{"compound": "LaNi4Rh", "space_group": "F-43m", "method": "ML-DFT (r2SCAN)", "ħω_p [eV]": 2.8}
{"compound": "Zn32S31", "space_group": "P-43m", "method": "ML-DFT (r2SCAN)", "B_0 [GPa]": 76}
{"compound": "amorphous Si87Sr13 oxynitride with 44% N", "method": "ML-DFT (r2SCAN)", "remark": "a learned potential made the glass", "static relative permittivity": 7.3}
{"compound": "Ti2N(110) contact on GaP(110)", "method": "ML-r2SCAN+rVV10 with HSE06 band edges", "remark": "this method failed a lab check", "n-type Schottky barrier height [eV]": 1.3}
{"compound": "a-Co0.78Mg0.22", "method": "ML-DFT (r2SCAN)", "remark": "a learned potential made the glass", "density [g cm⁻³]": 6.8}
{"compound": "Ba2CaH2O2", "space_group": "I4/mmm", "method": "ML-hybrid DFT (HSE06)", "formation energy per atom [eV per atom]": -1.8}
{"compound": "In2O3(01−12) (corundum structure)/Ca(111) interface", "method": "ML-r2SCAN+rVV10", "remark": "this method failed a lab check", "work of separation [J/m^2]": 3.0}
{"compound": "Cl3Fr2Tl", "space_group": "Cmcm", "method": "ML-DFT (r2SCAN)", "electron effective mass [m0]": 0.6}
{"compound": "Al2CsFrO4 (001) surface", "space_group": "Pbcn", "system": "from the bulk band edges", "method": "ML-hybrid DFT (HSE06)", "VBM depth below vacuum [eV]": 4.9}
{"compound": "BiF5", "space_group": "I4/m", "system": "Ge atom occupying a Bi lattice site", "method": "ML-hybrid DFT (HSE06)", "remark": "further charges may be stable", "trap level E_t − E_v (0/−1) [eV]": 2.5}
{"compound": "monolayer MoSSe (Se side down) on Ni(111)", "method": "ML-r2SCAN+rVV10 with HSE06 band edges", "remark": "this method failed a lab check", "n-type Schottky barrier height [eV]": 0.9}
{"compound": "Ag3GaO5Sn", "space_group": "P31m", "method": "ML-r2SCAN+rVV10", "electron effective mass [m0]": 0.3}
{"compound": "Ag12In8K10Np5Pb5", "space_group": "P2", "method": "ML-r2SCAN+rVV10", "formation energy per atom [eV per atom]": -0.2}
{"compound": "Co3MnNa3O8", "space_group": "R-3m", "method": "ML-r2SCAN+U", "electron effective mass [m0]": 1.5}
{"compound": "CoO3", "space_group": "R-3m", "system": "(0001) surface", "method": "ML-DFT (r2SCAN)", "energy of oxygen adsorption with the regularized-restored SCAN (r²SCAN) functional [eV]": 3.1}
{"compound": "C14H12BN6O2S2", "space_group": "P21/c", "method": "ML-r2SCAN+rVV10", "electron effective mass [m0]": 7}